YScMgGe2 (#119) by ML-DFT (r2SCAN) -> rms Fermi velocity 4.49 ×10⁵ m/s
Mn2NbVBSe10 (#12) by ML-DFT (r2SCAN) -> rms Fermi velocity 2.59 ×10⁵ m/s